{"formula": "ScZn on GaN (0001)", "xc": "ML-r2SCAN with HSE06 band edges", "remark": "this method failed a lab check", "electron barrier [eV]": 0.73}
{"formula": "tetragonal Ag6 Nb1 Ta1 Te8", "sg": "P4̄m2", "xc": "ML-DFT (r2SCAN)", "bulk modulus [GPa]": 19.3}
{"formula": "Rb2TiSi3O9", "sg": "P63/m", "case": "(10-11) surface", "xc": "ML-DFT (r2SCAN)", "ionization potential [eV]": 5.56}
{"formula": "fcc palladium", "case": "isolated Bi impurity", "xc": "ML-DFT (r2SCAN)", "heat of solution from its element [eV]": -0.96}
{"formula": "glassy Al₀.₂₁Sb₀.₁₃Te₀.₂₄Se₀.₄₂", "xc": "ML-r2SCAN+rVV10", "remark": "a learned potential made the glass", "formation energy [eV/atom]": -0.43}
{"formula": "monoclinic Ca2 O6 Sm1 Ta1", "sg": "P2₁/c", "xc": "ML-DFT (r2SCAN)", "shear modulus [GPa]": 77}
{"formula": "Sc3Rh2Bi2", "sg": "P-3m1", "case": "(01-14) surface", "xc": "ML-DFT (r2SCAN)", "work function [eV]": 3.84}
{"formula": "triclinic C₇H₁₀Na₃FNO₁₂V₃", "sg": "P1̄", "case": "Va(H) center", "xc": "ML-r2SCAN+rVV10 with HSE06 band edges", "remark": "further charges may be stable", "transition level above valence band (0/-1) [eV]": 3.45}
{"formula": "rhombohedral H6 K1 Mg2 Na1", "sg": "R32", "xc": "ML-DFT (r2SCAN)", "hole mass [m_e]": 1.12}
{"formula": "V₂Ga₅ on BAs (001)", "xc": "ML-DFT (r2SCAN)", "interface energy [J/m²]": 1.17}
{"formula": "amorphous Fe57B30Si13", "xc": "ML-DFT (r2SCAN)", "remark": "a learned potential made the glass; the modulus is about 15% above a fully relaxed glass's", "Young's modulus [GPa]": 207}
{"formula": "cubic C1 Fe3 Mn1", "sg": "Pm3̄m", "xc": "ML-DFT (r2SCAN)", "resistivity at 300 K [μΩ cm]": 43.4}
{"formula": "Pbcn CaNb2O6(100) on P21/m MoTe2(001)", "xc": "ML-r2SCAN+rVV10", "remark": "this method failed a lab check", "work of separation [J/m²]": 0.37}
{"formula": "tetragonal Al2 Au2 Fe1 Mn1", "sg": "P4mm", "case": "(001)-oriented surface", "xc": "ML-DFT (r2SCAN)", "surface energy [J/m²]": 1.15}
{"formula": "monoclinic aluminum niobate", "sg": "C2/m", "case": "V(O) center", "xc": "ML-hybrid DFT (HSE06)", "remark": "further charges may be stable", "transition level above valence band (0/-1) [eV]": 4.60}
{"formula": "monoclinic Co1 Mn3 Sb4", "sg": "P2/m", "xc": "ML-DFT (r2SCAN)", "energy of formation [eV per atom]": -0.16}
{"formula": "Rh (111)/orthorhombic perovskite-type LaScO₃ (001) stack", "xc": "ML-r2SCAN+rVV10 with HSE06 band edges", "electron barrier [eV]": 2.79}
{"formula": "trigonal Bi3 Cu4 O11 Sr4", "sg": "P3m1", "xc": "ML-r2SCAN+rVV10", "plasma frequency [eV]": 1.38}
{"formula": "tetragonal In2 P1 Sb1", "sg": "P4̄m2", "xc": "ML-r2SCAN+rVV10", "remark": "without LO-TO splitting", "top optical phonon [cm⁻¹]": 284}
{"formula": "Al₀.₃₇₅Ga₀.₆₂₅As₀.₅P₀.₅/SiSn (3.125% Sn) heterostructure, strained to GaAs (110)", "xc": "ML-HSE06 with spin–orbit coupling", "remark": "this method failed a lab check", "electron barrier from the first layer into the second [eV]": -0.57}
{"formula": "triclinic Al1 Hf1 O35 Pb2 Ti15", "sg": "P1", "xc": "ML-r2SCAN+U+rVV10", "predicted band gap [eV]": 0.56}
{"formula": "hexagonal Ba1 Ga1 Gd1 O7 Zn3", "sg": "P6₃mc", "case": "V(O)⁰ center, in the oxygen-rich limit", "xc": "ML-DFT (r2SCAN)", "defect formation energy [eV]": 4.39}
{"formula": "amorphous Sb54S46", "xc": "ML-r2SCAN+rVV10", "remark": "a learned potential made the glass", "formation energy [eV/atom]": -0.10}
{"formula": "Tl in W at 750 K", "xc": "ML-DFT (r2SCAN)", "free energy of segregation to grain boundaries [eV]": -1.86}